Surrogate-model predictions for materials that may not exist (not simulated directly)

[ML-DFT (r2SCAN)] MgMnCu4In2 [P4/mmm]: plasma frequency = 6.47 eV